Within ML-r2SCAN+rVV10, amorphous Ge64Te31La5 oxide (remark: a learned potential made the glass) is found to have a material density of 4.67 g/cm³.
amorphous germanium-arsenic-selenium-sulfur (41 at.% Ge, 16 at.% As, 35 at.% Se and 8 at.% S) was studied in ML-r2SCAN+rVV10 (remark: a learned potential made the glass), where its material density equals 4.55 g/cm³.
amorphous iron-selenium-sulfur (12 at.% Fe, 41 at.% Se and 47 at.% S) was studied in ML-r2SCAN+rVV10 (remark: a learned potential made the glass), where its material density equals 3.32 g/cm³.
a-Si16.4Ca13.3Al10.2B4.4O30.6N25 was studied in ML-r2SCAN+rVV10 (remark: a learned potential made the glass), where its material density equals 2.82 g/cm³.
amorphous tin-germanium-tellurium (16 at.% Sn, 41 at.% Ge and 43 at.% Te) was studied in ML-r2SCAN+rVV10 (remark: a learned potential made the glass), where its material density equals 5.70 g/cm³.
Within ML-r2SCAN+rVV10, non-crystalline Si0.7B0.25Ge0.05O1.875 (remark: a learned potential made the glass) is found to have a material density of 2.19 g/cm³.
Within ML-DFT-r2SCAN, amorphous tantalum-boron (9 at.% Ta and 91 at.% B) (remark: a learned potential made the glass) is found to have a material density of 6.69 g/cm³.
amorphous La84Fe16 oxide was studied in ML-r2SCAN+rVV10 (remark: a learned potential made the glass), where its material density equals 6.11 g/cm³.
amorphous Hf74Lu11Ta10La5 oxide was studied in ML-r2SCAN+rVV10 (remark: a learned potential made the glass), where its material density equals 9.17 g/cm³.
amorphous antimony-tellurium (9 at.% Sb and 91 at.% Te) was studied in ML-r2SCAN+rVV10 (remark: a learned potential made the glass), where its material density equals 5.83 g/cm³.
a-Ga18.1Zn11.7Sn10.5O59.8 was studied in ML-r2SCAN+rVV10 (remark: a learned potential made the glass), where its material density equals 5.79 g/cm³.
amorphous Si12In7Te81 was studied in ML-r2SCAN+rVV10 (remark: a learned potential made the glass), where its material density equals 5.28 g/cm³.
amorphous Sb40Ba27Se27S6 was studied in ML-r2SCAN+rVV10 (remark: a learned potential made the glass), where its material density equals 5.38 g/cm³.
a-Si19.5Sr14.3Al9.5O34.5N22.1 was studied in ML-r2SCAN+rVV10 (remark: a learned potential made the glass), where its material density equals 3.51 g/cm³.
amorphous La63Si26Al6Zr5 oxide was studied in ML-r2SCAN+rVV10 (remark: a learned potential made the glass), where its material density equals 5.32 g/cm³.
a-Al26Y14O60 was studied in ML-r2SCAN+rVV10 (remark: a learned potential made the glass), where its material density equals 3.94 g/cm³.
amorphous La36Zr29Hf27Nb8 oxide was studied in ML-r2SCAN+rVV10 (remark: a learned potential made the glass), where its material density equals 6.71 g/cm³.
Within ML-r2SCAN+rVV10, amorphous silicon-tellurium-sulfur (20 at.% Si, 49 at.% Te and 31 at.% S) (remark: a learned potential made the glass) is found to have a material density of 3.95 g/cm³.
amorphous Si76Zr24 oxynitride with 79% N was studied in ML-r2SCAN+rVV10 (remark: a learned potential made the glass), where its material density equals 3.66 g/cm³.
a-Ge29.2Si9.2O30.8N30.8 was studied in ML-r2SCAN+rVV10 (remark: a learned potential made the glass), where its material density equals 4.15 g/cm³.
Within ML-r2SCAN+rVV10, amorphous Si82Co18 oxynitride with 44% N (remark: a learned potential made the glass) is found to have a material density of 3.02 g/cm³.
amorphous In92Sb8 oxide was studied in ML-r2SCAN+rVV10 (remark: a learned potential made the glass), where its material density equals 6.84 g/cm³.
Within ML-r2SCAN+rVV10, amorphous Ge45Si14Hf13S28 (remark: a learned potential made the glass) is found to have a material density of 5.15 g/cm³.
a-Hf28.2Al8O54.9N8.9 was studied in ML-r2SCAN+rVV10 (remark: a learned potential made the glass), where its material density equals 8.61 g/cm³.